Properties predicted by machine learning for real and hypothetical materials (not first-principles results)

[ML-r²SCAN+rVV10] amorphous Al69Si18Fe13 oxynitride with 26% N (remark: a learned potential made the glass): Young's modulus = 161 GPa
[ML-r2SCAN meta-GGA] orthorhombic LaPt2CuGa2 (Cmmm): plasma frequency = 5.27 eV
[ML-r²SCAN+U] monoclinic Pd(YF4)F(001) surface (C2/c), from the bulk band edges: ionisation energy = 7.39 eV
[ML-r2SCAN meta-GGA] monoclinic Ba2CrCu6SnIr14 (P2/m): predicted VBM–CBM gap = 0.00 eV